Machine-learning estimates, not calculations

| Compound | Functional | Remark | Work of separation (WoS) [J/m²] |
|---|---|---|---|
| Pnma TiSi(210) on Pnma Ca2Si(001) | ML-predicted r2SCAN+rVV10 | this method failed a lab check: work of separation | 1.45 |